Formula; Space group; Functional; Remark; ω_max(Γ) [cm-1]
C3TiO8; I-42m, no. 121; ML-HSE; without LO-TO splitting; 1675